Surrogate-model predictions

At the estimated HSE06 level, N on O's site next to Si on Zr's site in HfZrO4 (Pc) (an ordered alloy) shows a binding energy of the complex formed via N_O(-1) + Si_Zr(0) → N_O–Si_Zr(-1) of 0.49 eV.
According to ML-estimated HSE06, a vacancy of O next to interstitial N in β-Ga2O3 has an energy released by the reaction v_O(+2) + N_i(+1) → v_O–N_i(+3) of -0.09 eV.
According to ML-predicted HSE06, F on O's site next to Si on O's site in rutile SnO2 has a binding energy of the complex formed via F_O(+1) + Si_O(+4) → F_O–Si_O(+5) of -0.89 eV.
At the ML-estimated HSE06 level, a nearest-neighbor pair of a Zr_i interstitial and Sr substituting for Zr in monoclinic ZrO2 shows a binding energy for all-neutral constituents of 7.45 eV.
At the ML-predicted HSE06 level, the Mg_Ga-Zr_Ga complex in zinc-blende GaAs (F-43m) shows a complex binding energy, Mg_Ga(-1) + Zr_Ga(+1) → Mg_Ga–Zr_Ga(0) of 0.3 eV.
At the ML-predicted HSE06 level, the S_O substitutional defect immediately neighbouring a single In atom replacing Be in wurtzite BeO shows a binding energy (attraction positive) for In_Be(-1) + S_O(-2) → In_Be–S_O(-3) of 1.15 eV.
At the ML-estimated HSE06 level, an interstitial Li atom with one H atom in an interstitial position as its nearest neighbour in monoclinic HfO2 shows a binding energy, neutral complex from neutral partners of 3.36 eV.
According to ML-HSE06, an O atom occupying a Ge site beside Bi replacing a Ge atom in alpha-Ge has an energy lowering upon pairing, Bi_Ge(+1) + O_Ge(-1) → Bi_Ge–O_Ge(0) of 1.42 eV.